Surrogate-model predictions

compound	theory	remark	work of separation [J/m²]
Co₂AlSi₂(0001) (P-3m1) on top of TaN(10-10) (P-6m2)	ML-estimated r²SCAN+rVV10	-	1.66
I-42d AgGaTe2(110) on P213 FeSi(110)	ML-estimated r²SCAN+rVV10	-	1.79
MgSb₂O₆(001) (P4₂/mnm) on top of Sr₄As₂O(001) (I4/mmm)	ML-estimated r²SCAN+rVV10	-	2.61
Pm-3m TaIr3(100) on I4/mcm Cr5B3(101)	ML-estimated r²SCAN+rVV10	-	5.88
Ta₃AlC₂(0001) (P6₃/mmc) on top of KMgF₃(100) (Pm-3m)	ML-estimated r²SCAN+rVV10	this method failed a lab check: work of separation	0.84
Ni₂In₃(01-11) (P-3m1) on top of PtSb(10-10) (P6₃/mmc)	ML-estimated r²SCAN+rVV10	-	1.61
Nb₅Se₄(100) (I4/m) on top of MgB₂(10-11) (P6/mmm)	ML-estimated r²SCAN+rVV10	-	0.68
film of Ag(001) on Sr-terminated SrZrO₃(101) (orthorhombic perovskite structure)	ML-estimated r²SCAN+rVV10	this method failed a lab check: a work of adhesion's change between two substrates	0.74
film of Mo(110) on O-terminated PtCoO₂(0001) (delafossite structure)	ML-estimated r²SCAN+rVV10	this method has passed no lab check, and failed one on pairs that react	4.33
Co₂Si(100) (Pnma) on top of NbSe₃(001) (P2₁/m)	ML-estimated r²SCAN+rVV10	-	2.47
Fe₄N(111) (Pm-3m) on top of Gd₂BiO₂(001) (I4/mmm)	ML-estimated r²SCAN+rVV10	-	2.98
Pm-3m MgAg(111) on Pca21 CoAsS(010)	ML-estimated r²SCAN+rVV10	this method failed a lab check: work of separation	1.46